These calculated values have been blurred a little, so none is exact.

The approximate r2SCAN meta-GGA prediction for the migration barrier (along [0 0 1]) of In migration by the interstitial mechanism in HfSiO4 (I41/amd, zircon-type, charge +3) is about 0.29 eV.
In the case of B migration by the interstitial mechanism in GaN (P63mc, wurtzite, charge +3), the migration barrier (within the (0 0 1) plane) from approximate HSE06 hybrid DFT is 1.8 eV.
As for Cl migration by the interstitial mechanism in ZrO2 (P42/nmc, tetragonal, charge -1) (remark: The r2SCAN search in the smaller supercell gave a path whose top lies 0.7 eV above this path's highest saddle in that same cell; With this defect the whole of the smaller supercell can distort from the tetragonal structure, and fall in r2SCAN by 1.8 eV; The lowest form's or the saddle's largest moves, in the smaller cell and then in HSE06, add up to over 0.8 Å, so HSE06's value is less sure), the migration barrier (within the (0 0 1) plane) with approximate r2SCAN meta-GGA comes out at about 0.21 eV.
Approximate r2SCAN meta-GGA | vacancy-assisted diffusion of substitutional Mg on Ga sites in wurtzite gallium(III) nitride (P63mc, No. 186, q = -4) (remark: The guest and the vacancy have formal charges of one sign, so they may repel, and be kept together only by the definition) | migration barrier (within the (0 0 1) plane) | about 2.45 eV
What does approximate r2SCAN meta-GGA give for the migration barrier (along [0 1 0]) of F_{i} migration in ordered crystalline IGZO (P2/m, No. 10, q = -1)? 0.6 eV.
The approximate HSE06 hybrid DFT prediction for the migration barrier (within the (0 0 1) plane) of Br_{i} migration in 4H-silicon carbide (P63mc, No. 186, q = -1) is 1.20 eV.
According to approximate r2SCAN meta-GGA, the migration barrier (in all three dimensions) for Ni migration by the interstitial mechanism in In2O3 (Ia-3, bixbyite, charge +2, unpaired electrons: 2) equals about 1.09 eV.
Approximate r2SCAN meta-GGA | B_{i} migration in ordered zincblende Si0.5Ge0.5 (F-43m, No. 216, q = +1) | migration barrier (in all three dimensions) | 0.73 eV
Using approximate r2SCAN meta-GGA, we find that the migration barrier (in all three dimensions) for vacancy-assisted diffusion of substitutional Pd on Nb sites in bcc niobium metal (Im-3m, No. 229) is 0.9 eV.
The approximate HSE06 hybrid DFT value of the migration barrier (within the (0 0 1) plane) for Ga_{i} migration in bulk 2H-tungsten disulphide (P63/mmc, No. 194, q = +1) (remark: r2SCAN's barrier changed by -0.15 eV from the smaller supercell to the larger, so it may not be converged in the cell's size) is 1.03 eV.
Within approximate r2SCAN meta-GGA, the migration barrier (in all three dimensions) for Cu_{i} migration in rhombohedral LAO (R-3c, No. 167, q = +2, unpaired electrons: 1) comes to about 1.6 eV.
Note that the approximate r2SCAN meta-GGA migration barrier (in all three dimensions) for H_{i} migration in corundum aluminum oxide (R-3c, No. 167, q = -1) is 1.60 eV.
